| Compound | Space group | System | Functional | Result |
|---|---|---|---|---|
| CrVO₂(OH)₂(101) slab | C2/m, monoclinic | - | an ML model of the study of adsorption in HSE06+D4 (starting from r2SCAN's structures) | E_ads of OH (HSE06+D4) -0.43 eV |
| KTi₆O₁₂(510) slab | C2/m, monoclinic | - | ML-r2SCAN meta-GGA | E_ad of H using r²SCAN -0.22 eV |
| NiCuP(111) slab | F4̄3m, cubic | - | an ML model of the study of adsorption in HSE06+D4 (starting from r2SCAN's structures) | HSE06+D4 adsorption energy of chlorine -0.80 eV |
| BaGa2 | Fd-3m | (111) surface | an ML model of the study of adsorption in HSE06 (starting from r2SCAN's structures) | hybrid-DFT (HSE06) adsorption energy for *H -0.38 eV |
| ZrPtAl(112̄1) slab | P6̄2m, hexagonal | - | ML-r2SCAN meta-GGA | E_ad of H using r²SCAN -0.93 eV |
| Cu₄GaNb₅(101̄2) slab | P3̄m1, trigonal | - | an ML model of the study of adsorption in HSE06 (starting from r2SCAN's structures) | hybrid-DFT (HSE06) adsorption energy for *Cl -2.45 eV |
| K₂CdSiTeS₃(101̄) slab | Cm, monoclinic | - | an ML model of the study of adsorption in HSE06 (starting from r2SCAN+rVV10's structures) | HSE06 adsorption energy of CO -0.19 eV |
| PbS | Pnma | (112) surface | an ML model of the study of adsorption in HSE06+D4 (starting from r2SCAN's structures) | E_ads of CO (HSE06+D4) -0.17 eV |
| NiPdSi₂(110) slab | Pmc2₁, orthorhombic | - | ML-r2SCAN meta-GGA | E_ad of H using r²SCAN -0.67 eV |
| Ge₄Pd₄C(103) slab | I4/mmm, tetragonal | - | ML-RPBE | energy of oxygen adsorption with the revised Perdew–Burke–Ernzerhof (RPBE) functional 0.30 eV |
| Cs₆SrW₂O₁₁(100) slab | I4̄3m, cubic | - | ML-RPBE | CH₃ adsorption energy (RPBE) 0.39 eV |
| Fe₃GaTe₂(112̄0) slab | P6₃/mmc, hexagonal | - | ML-RPBE | CO adsorption energy (RPBE) -0.93 eV |
| Y3CoC4 | Immm | (001) surface | ML-RPBE | energy of hydrogen adsorption with the revised Perdew–Burke–Ernzerhof (RPBE) functional -0.54 eV |
| Nb₂GaC(101̄0) slab | P6₃/mmc, hexagonal | - | ML-r2SCAN meta-GGA | E_ad of O using r²SCAN -1.76 eV |
| CoV₅S(311) slab | P4/mmm, tetragonal | - | ML-RPBE | CH₃ adsorption energy (RPBE) -0.10 eV |
| PrTiSr₂(100) slab | P4mm, tetragonal | - | ML-RPBE | energy of hydrogen adsorption with the revised Perdew–Burke–Ernzerhof (RPBE) functional -0.67 eV |
| Cu₂HgGeSe₃S(010) slab | Cm, monoclinic | - | ML-r2SCAN meta-GGA | E_ad of H using r²SCAN 0.45 eV |
| In₄Cu₃Pt₅Rh₃(120) slab | I4, tetragonal | - | ML-RPBE | OH adsorption energy (RPBE) 0.28 eV |
| TaNbO₁₆(0001) slab | R3m, rhombohedral | - | an ML model of the study of adsorption in HSE06+D4 (starting from r2SCAN's structures) | HSE06+D4 adsorption energy of sulfur 0.41 eV |
| SrSc3As3 | P4/nmm | (113) surface | ML-RPBE | energy of nitrogen adsorption with the revised Perdew–Burke–Ernzerhof (RPBE) functional -1.74 eV |
| ScSnO | P4/nmm | (001) surface | ML-r2SCAN meta-GGA | adsorption energy of H₂O calculated with the r²SCAN functional -0.81 eV |
| ScMnFe7 | Pmmm | (103) surface | ML-r2SCAN meta-GGA | E_ad of H using r²SCAN -0.85 eV |
| V₇Ga₃(101) slab | C2/m, monoclinic | - | an ML model of the study of adsorption in HSE06+D4 (starting from r2SCAN's structures) | HSE06+D4 adsorption energy of hydrogen -1.38 eV |
| Y₄VN₄(121) slab | I4/m, tetragonal | - | ML-RPBE | energy of nitrogen adsorption with the revised Perdew–Burke–Ernzerhof (RPBE) functional -1.97 eV |
| MoCrSi₄(201̄) slab | C2/m, monoclinic | - | an ML model of the study of adsorption in HSE06+D4 (starting from r2SCAN+rVV10's structures) | HSE06+D4 adsorption energy of sulfur -1.66 eV |
| Sr₂ScHO₃(001) slab | P4/nmm, tetragonal | - | an ML model of the study of adsorption in HSE06 (starting from r2SCAN's structures) | hybrid-DFT (HSE06) adsorption energy for *F 0.82 eV |
| VCrNiIr(113) slab | Fmm2, orthorhombic | - | ML-RPBE | energy of hydrogen adsorption with the revised Perdew–Burke–Ernzerhof (RPBE) functional -0.67 eV |
| GdTmMnSnO₆(021) slab | P222₁, orthorhombic | - | ML-RPBE | energy of hydrogen adsorption with the revised Perdew–Burke–Ernzerhof (RPBE) functional -0.59 eV |
| TaIr3Al2 | P-3m1 | (01-12) surface | an ML model of the study of adsorption in HSE06+D4 (starting from r2SCAN+rVV10's structures) | HSE06+D4 adsorption energy of oxygen -1.61 eV |
| MnFeGa₂(103) slab | I4/mmm, tetragonal | - | ML-RPBE | energy of carbon adsorption with the revised Perdew–Burke–Ernzerhof (RPBE) functional 2.78 eV |
| Lu2Mg13Sc3Zn21Au2 | P4/mbm | (201) surface | ML-RPBE | energy of oxygen adsorption with the revised Perdew–Burke–Ernzerhof (RPBE) functional -2.00 eV |
| Ag₂NiF₄(100) slab | P2₁/c, monoclinic | - | ML-RPBE | energy of oxygen adsorption with the revised Perdew–Burke–Ernzerhof (RPBE) functional 3.03 eV |